Surrogate-model predictions

ML-estimated r²SCAN+rVV10 predicts that ScRh3(100) [Pm-3m] covered by Co2FeAl(100) [Fm-3m] has a work of separation of 5.62 J/m².
ML-estimated r²SCAN+rVV10 gives Te2O5(100) [P2_1] covered by TiSe2(0001) [P-3m1] (remark: this method failed a lab check: work of separation) a work of separation of 0.22 J/m².
ML-estimated r²SCAN+rVV10 predicts that RbCl(110) [Fm-3m] covered by RbF(100) [Fm-3m] has a work of separation of 0.24 J/m².
ML-estimated r²SCAN+rVV10 predicts that I41/a BaWO4(112) on P4/nmm SrTiN2(001) has a work of separation of 0.76 J/m².
ML-estimated r²SCAN+rVV10 predicts that YIr2(100) [Fd-3m] covered by MgPd(110) [Pm-3m] has a work of separation of 3.02 J/m².
ML-estimated r²SCAN+rVV10 gives TaN(10-10) [P-6m2] covered by TaB2(10-11) [P6/mmm] a work of separation of 2.29 J/m².
ML-estimated r²SCAN+rVV10 predicts that VB2(10-12) [P6/mmm] covered by Lu(10-11) [P6_3/mmc] has a work of separation of 4.62 J/m².
ML-estimated r²SCAN+rVV10 gives CrB4(101) [Pnnm] covered by Co2MnGa(100) [Fm-3m] a work of separation of 4.68 J/m².
ML-estimated r²SCAN+rVV10 gives PaIr3(100) [Pm-3m] covered by Be(10-11) [P6_3/mmc] a work of separation of 5.06 J/m².
ML-estimated r²SCAN+rVV10 gives Pm-3m HfIr3(111) on Fm-3m Co2FeAl(110) a work of separation of 4.62 J/m².
ML-estimated r²SCAN+rVV10 predicts that Ba3As2O8(01-12) [R-3m] covered by NbN(10-11) [P-6m2] (remark: this method failed a lab check: work of separation) has a work of separation of 1.38 J/m².
ML-estimated r²SCAN+rVV10 gives C40-type NbSi2(11−21) covered by Cu(001) (remark: this method has passed no lab check, and failed one on pairs that react) a work of separation of 3.19 J/m².